# Estimates from a network trained on simulations for possibly hypothetical materials

Calculations on the a-HfO2–crystalline AuPt interface with ML-DFT-r2SCAN (remark: a learned potential made the glass; this method failed a lab check) yield an effective work function (EWF) of 5.3 eV.